Compound; Symmetry; Theory; Refraction index
monoclinic BaVOF₅; Cm; ML-HSE06, of the electrons alone, at long wavelengths; 1.58